Machine-learning estimates, not calculations

| Crystal | Symmetry | System | Method | Remark | Result |
|---|---|---|---|---|---|
| HfZrO4 | Pc | gallium on the zirconium site next to silicon in place of one hafnium atom, an ordered alloy | ML-estimated HSE06 | shallow levels aren't counted | depth of the -1/-3 level below the CBM 0.44 eV |
| polar orthorhombic HfO2 | - | As in interstitial configuration in charge state +3 | ML-r2SCAN | - | activation energy for migration 2.17 eV |